These calculated values have been blurred a little, so none is exact

zinc-blende ZnSe, Al-on-Zn substitution next to Al occupying one Zn site; approximate HSE06; binding energy of the neutral pair: -0.66 eV
monoclinic ZrO2, O interstitial beside Nb in place of one Zr atom; approximate HSE06; binding energy associated with Nb_Zr(+1) + O_i(+1) → Nb_Zr–O_i(+2): -0.01 eV
wurtzite GaN [P63mc], single Ga interstitial paired with In at a site normally held by Ga at nearest-neighbour distance; approximate HSE06 (remark: the host may rearrange around In_Ga–Ga_i(-1)); binding energy (positive if they attract) (In_Ga(0) + Ga_i(+1) + 2 e⁻ → In_Ga–Ga_i(-1)): 0.43 eV
cubic Y2O3 [Ia-3], nearest-neighbor pair of zirconium at an yttrium site and zirconium replacing an yttrium atom; approximate HSE06; binding energy (positive if they attract) (Zr_Y(+1) + Zr_Y(+1) → Zr_Y–Zr_Y(+2)): -0.19 eV
diamond (C), N_C substitutional defect next to the Si_C substitutional defect; approximate HSE06; binding energy of the pair in charge state 0: 1.39 eV
α-quartz SiO2, N_O substitutional defect with S occupying one O site as its nearest neighbour; approximate HSE06; energy lowering upon pairing, N_O(-1) + S_O(0) → N_O–S_O(-1): -0.06 eV
α-Al2O3, V_O-V_O pair; approximate HSE06; binding energy of the complex formed via v_O(0) + v_O(0) → v_O–v_O(0): 0.5 eV
2H-WS2, C occupying one S site next to the Re-on-W substitution; approximate HSE06 (remark: the donor level of Re_W is probably too deep); energy lowering upon pairing, C_S(-1) + Re_W(+1) → C_S–Re_W(0): 0.62 eV
zinc-blende GaP [F-43m], nearest-neighbor pair of a tellurium atom occupying a phosphorus site and sulfur replacing a phosphorus atom; approximate HSE06; defect-pair binding energy for S_P(+1) + Te_P(+1) → S_P–Te_P(+2): -0.19 eV
4H-SiC [P63mc], complex of As substituting for Si and Ge in place of one Si atom; approximate HSE06; equilibrium binding energy at mid-gap: -0.31 eV
monoclinic Ga2O3, F in place of one O atom paired with a F atom occupying an O site; approximate HSE06; fixed-charge binding energy (q = +2): -0.49 eV
hexagonal La2O3, nearest-neighbor pair of a vacant O site and Si substituting for La; approximate HSE06 (remark: the host may rearrange around Si_La–v_O(-3)); fixed-charge binding energy (q = -3): 0.98 eV
zinc-blende SiGe, F interstitial and substitutional P on the Si site on neighbouring sites, an ordered alloy; approximate HSE06 (remark: P_Si–F_i(+2) can rearrange into a lower defect; P_Si(+1) can rearrange into a lower defect; F_i(+1) can rearrange into a lower defect; F_i can rearrange into a lower defect); Fermi-level-dependent binding energy at the valence band's top: -0.26 eV
HfZrO4 [Pc], Al substituting for Zr paired with a V_O vacancy, an ordered alloy; approximate HSE06; binding energy (positive if they attract) (Al_Zr(0) + v_O(+2) → Al_Zr–v_O(+2)): 0.87 eV
zinc-blende BAs, As on B's site next to C on As's site; approximate HSE06 (remark: As_B–C_As(+1) can rearrange into a lower defect; As_B–C_As can rearrange into a lower defect); association energy for As_B(+2) + C_As(-1) → As_B–C_As(+1): 2.04 eV
BN [F-43m], Be occupying one B site directly beside O on the N sublattice; approximate HSE06; binding energy (positive if they attract) (Fermi level at mid-gap): 1.48 eV